ML estimates for materials that may not exist (not simulated directly):

ML-DFT-r2SCAN run on SiC [P63mc], (11-20) surface finished: VBM depth below vacuum = 5.70 eV
ML-r2SCAN+U run on ZnNiAs2O7 [P21/c], (12-2) surface finished: VBM depth below vacuum = 7.73 eV
ML-DFT-r2SCAN run on Ba4 S12 Sn3 Sr2 [#3], (011) surface plane finished: VBM depth below vacuum = 5.02 eV
ML-DFT-r2SCAN run on Ge1 Sr4 Te5 [#79], (001) surface plane finished: VBM depth below vacuum = 4.86 eV
ML-DFT-r2SCAN run on La2 O9 Ta2 Zn1 [#2], (001) surface plane finished: VBM depth below vacuum = 6.54 eV
ML-r2SCAN+rVV10 run on As4 B3 Ga1 [#121], (001) surface plane finished: VBM depth below vacuum = 5.12 eV
ML-DFT-r2SCAN run on Ba1 Li2 S2 [#139], (116) surface plane finished: VBM depth below vacuum = 4.58 eV
ML-DFT-r2SCAN run on Cr1 O5 Si1 Y1 [#15], (100) surface plane finished: VBM depth below vacuum = 5.40 eV
ML-DFT-r2SCAN run on Li5 P3 Ti1 [#14], (102̄) surface plane finished: VBM depth below vacuum = 3.91 eV
ML-DFT-r2SCAN run on Be1 Hf1 N2 [#166], (101̄4) surface plane finished: VBM depth below vacuum = 4.49 eV
ML-DFT-r2SCAN run on O6 P1 Sr3 [#36], (310) surface plane finished: VBM depth below vacuum = 4.43 eV
ML-DFT-r2SCAN run on C₁₇H₁₆N₂ [#80], (130) surface plane finished: VBM depth below vacuum = 5.15 eV
ML-DFT-r2SCAN run on Ag1 Ga1 Hg1 S3 [#14], (110) surface plane finished: VBM depth below vacuum = 6.00 eV
ML-DFT-r2SCAN run on B5 Cd1 S10 Tl1 [#14], (111̄) surface plane finished: VBM depth below vacuum = 5.69 eV
ML-r2SCAN+rVV10 run on Ni2 O5 Te1 [#62], (001) surface plane finished: VBM depth below vacuum = 6.44 eV
ML-DFT-r2SCAN run on ordered Hg₀.₁₂₅Mg₀.₈₇₅In₂Br₄ [#12], (001) surface plane finished: VBM depth below vacuum = 5.67 eV
ML-DFT-r2SCAN run on Ca3 Cd1 Te4 [#115], (114) surface plane finished: VBM depth below vacuum = 5.40 eV
ML-r2SCAN+D4 run on La2 Se3 [#164], (0001) surface plane finished: VBM depth below vacuum = 6.54 eV
ML-r2SCAN+rVV10 run on CaZnPd2Sn4O12 [Pmmm], (021) surface finished: VBM depth below vacuum = 5.18 eV
ML-DFT-r2SCAN run on Lu2 O6 W1 [#15], (110) surface plane finished: VBM depth below vacuum = 7.03 eV
ML-DFT-r2SCAN run on Ba2 Ge1 O16 V4 Zr1 [#12], (101̄) surface plane finished: VBM depth below vacuum = 7.46 eV
ML-r2SCAN+rVV10 run on ordered CuBSe₀.₅S₁.₅ [#5], (201̄) surface plane finished: VBM depth below vacuum = 5.26 eV
ML-DFT-r2SCAN run on ordered Ba₀.₅Sr₀.₅Bi₂O₄ [#26], (010) surface plane finished: VBM depth below vacuum = 5.01 eV
ML-r2SCAN+rVV10 run on Hf1 O2 [#136], (110) surface plane finished: VBM depth below vacuum = 7.56 eV
ML-DFT-r2SCAN run on Na3 S6 U1 V2 [#119], (100) surface plane finished: VBM depth below vacuum = 3.70 eV
ML-r2SCAN+rVV10 run on Cu2 Li1 P1 Se4 [#121], (001) surface plane finished: VBM depth below vacuum = 5.06 eV
ML-DFT-r2SCAN run on Bi2 Gd8 O15 [#164], (101̄0) surface plane finished: VBM depth below vacuum = 4.71 eV
ML-DFT-r2SCAN run on RbSbO3 [R-3], (0001) surface finished: VBM depth below vacuum = 3.77 eV
ML-DFT-r2SCAN run on ordered Li₂CuIn₀.₅Ga₀.₅SnS₅ [#17], (310) surface plane finished: VBM depth below vacuum = 5.25 eV
ML-r2SCAN+rVV10 run on Ag2 Cs1 S3 Se1 V1 [#33], (010) surface plane finished: VBM depth below vacuum = 4.88 eV
ML-DFT-r2SCAN run on O6 Pb1 Rb2 U1 [#225], (100) surface plane finished: VBM depth below vacuum = 4.50 eV
ML-DFT-r2SCAN run on TiSi2As2SeS [Pnma], (100) surface finished: VBM depth below vacuum = 5.14 eV